ML estimates for known or invented materials (not calculations).

| Compound | Space group | Functional | c-axis electron effective mass [m0] |
|---|---|---|---|
| Ti9Ni3P9O41 | Pm | ML-r2SCAN+U | 11 |
| C17H17N3Zn | No. 15 | ML-DFT-r2SCAN | 4 |
| Fr2BiO6 | No. 164 | ML-DFT-r2SCAN | 7 |
| TaOF3 | No. 39 | ML-r2SCAN+rVV10 | 0.4 |
| LaScTe3 | No. 12 | ML-r2SCAN+rVV10 | 0.5 |
| K2TiO3 | No. 63 | ML-r2SCAN+rVV10 | 0.8 |
| Sr3Li3La3Al2Te9Se2 | Pc | ML-r2SCAN+rVV10 | 0.7 |
| K2TlIn3F12 | No. 146 | ML-DFT-r2SCAN | 1.2 |